Machine-learning estimates for materials that may not exist (not calculations):

| crystal | space group | system | functional | remark | result |
|---|---|---|---|---|---|
| Pt2Sn3/Si(111) interface, with Mo segregation | - | - | ML-r²SCAN with HSE06 band edges | this method failed a lab check | E_c − E_F at the interface 0.66 eV |
| GdPO4·H2O | C2/c | - | ML-DFT-r2SCAN | - | average electron effective mass 27.6 m₀ |
| Bi8TiF6 | P4/nmm | (101) surface | ML-DFT-r2SCAN | - | ionization potential 4.61 eV |
| amorphous SiO2/HfO2 interface modified by an oxide layer of 75 at.% Ta and 25 at.% Sr on a cation basis | - | - | ML-DFT-r2SCAN | a learned potential made the glass; this method failed a lab check; the HfO2 is largely crystalline | threshold-voltage change (ΔV_TH) -0.440 V |
| HfInAgS4 | Imma | - | ML-HSE06 + SOC | - | effective hole mass 0.76 m₀ |
| Ga7Sr6O16 | I-43d | - | ML-DFT-r2SCAN | - | direction-averaged coefficient of linear thermal expansion (CLTE) at 300 K 8.0 ×10⁻⁶ K⁻¹ |
| Tl3NaSe4 | P4/mcc | - | ML-DFT-r2SCAN | - | clamped-ion dielectric permittivity ε(∞) 9.0 |
| CuAu(101) on Nb2O5(111) (B-type pentoxide structure) | - | - | ML-r²SCAN+rVV10 with HSE06 band edges | - | E_c − E_F at the interface 0.66 eV |
| Mg3Ag2F8 | C2/m | (20-1) facet, from the bulk band edges | ML-DFT-HSE06 | - | ionization potential 7.70 eV |
| amorphous Fe78N17P5 | - | - | ML-DFT-r2SCAN | a learned potential made the glass | formation energy E_f 0.01 eV atom⁻¹ |
| P63/mmc Sr(0001)/C2/c LuNbO4(010) | - | - | ML-r²SCAN+rVV10 | this method failed a lab check | ideal work of separation 0.99 J m-2 |
| Pt2FeNb3Mg3Gd | R-3m | - | ML-DFT-r2SCAN | - | bulk modulus B_0 119 GPa |